| Formula | Space group | Functional | Frohlich coupling strength for holes |
|---|---|---|---|
| SrCaAg2O3 | P-3 | ML-r²SCAN | 4.3 |
| BaZnOTe | P63mc | ML-r²SCAN | 1.70 |
| GdNaOSe | P4/nmm, no. 129 | ML-r²SCAN | 3.10 |
| Mn<sub>3</sub>Ga<sub>4</sub>Fe<sub>4</sub>CoO<sub>16</sub> | C2, no. 5 | ML-r²SCAN | 2.88 |
| Mg10(PO4)6S | P-3 | ML-r²SCAN | 14.0 |
| Lu<sub>2</sub>TiO<sub>5</sub> (lutetium titanium oxide) | Cmcm, no. 63 | ML-r²SCAN | 3.3 |
| AuInS2 | P-3m1 | ML-r²SCAN | 1.06 |
| Rb2Ti(IO3)6 | R-3 | ML-r²SCAN | 6.7 |
| Ca<sub>4</sub>HfO<sub>6</sub> (calcium hafnium oxide) | R-3c, no. 167 | ML-r²SCAN | 5.0 |
| WSe<sub>3</sub>O<sub>9</sub> | Cc, no. 9 | ML-r²SCAN | 6.5 |
| Sr<sub>2</sub>MgP<sub>2</sub> (strontium magnesium phosphide) | Cmc2<sub>1</sub>, no. 36 | ML-r2SCAN+rVV10 and r2SCAN | 1.30 |
| Ca<sub>2</sub>OS | P4/nmm, no. 129 | ML-r2SCAN+rVV10 and r2SCAN | 3.3 |
| MgIn4As4S | R3m | ML-r²SCAN | 0.37 |
| Sr<sub>10</sub>ZrCSe<sub>8</sub>O<sub>6</sub> | P-1, no. 2 | ML-r²SCAN | 4.6 |
| Mg<sub>4</sub>Ti<sub>2</sub>Al<sub>2</sub>ZnO<sub>12</sub> | C2/c, no. 15 | ML-r²SCAN | 4.7 |
| Cd2SnGeAs4 | I4mm | ML-r²SCAN | 0.129 |
| K2TlAs | Cmce | ML-r2SCAN+rVV10 and r2SCAN | 1.46 |
| Fr<sub>4</sub>K<sub>2</sub>Ge<sub>3</sub>Te<sub>9</sub> | R3, no. 146 | ML-r2SCAN+rVV10 and r2SCAN | 3.08 |
| CaSb (calcium antimonide) | P-62m, no. 189 | ML-r²SCAN | 0.54 |
| BaZrN<sub>2</sub> (barium zirconium nitride) | P4/nmm, no. 129 | ML-r²SCAN | 1.90 |
| Ra<sub>2</sub>SnO<sub>4</sub> (radium tin oxide) | Cmce, no. 64 | ML-r²SCAN | 5.5 |
| SrTiGe<sub>2</sub>O<sub>7</sub> | C2, no. 5 | ML-r²SCAN | 5.3 |
| SrY<sub>2</sub>F<sub>8</sub> (strontium yttrium fluoride) | P2<sub>1</sub>, no. 4 | ML-r²SCAN | 18.1 |
| Li6MgTe4 | Cmcm | ML-r²SCAN | 2.08 |
| La<sub>2</sub>O<sub>2</sub>(CN<sub>2</sub>) | P-3m1, no. 164 | ML-r²SCAN | 6.2 |
| BaBe<sub>2</sub>Ti<sub>2</sub>O<sub>7</sub> (barium beryllium titanium oxide) | Pmn2<sub>1</sub>, no. 31 | ML-r²SCAN | 5.3 |
| TmLu<sub>7</sub>Ta<sub>8</sub>O<sub>32</sub> (thulium lutetium tantalum oxide) | Fmm2, no. 42 | ML-r²SCAN | 4.9 |
| LuTaO<sub>4</sub> (lutetium tantalum oxide) | I4<sub>1</sub>/a, no. 88 | ML-r²SCAN | 4.6 |
| Zn<sub>2</sub>SnGeSb<sub>4</sub> | I-4, no. 82 | ML-r²SCAN | 0.054 |
| Zn<sub>3</sub>MgTe<sub>4</sub> (zinc magnesium telluride) | Cmmm, no. 65 | ML-r2SCAN+rVV10 and r2SCAN | 0.95 |
| Li<sub>2</sub>MgZnAg<sub>2</sub>Sn<sub>2</sub>S<sub>8</sub> | P-1, no. 2 | ML-r²SCAN | 1.67 |
| Ba<sub>6</sub>YAl(BO<sub>3</sub>)<sub>6</sub> | R-3, no. 148 | ML-r²SCAN | 12.3 |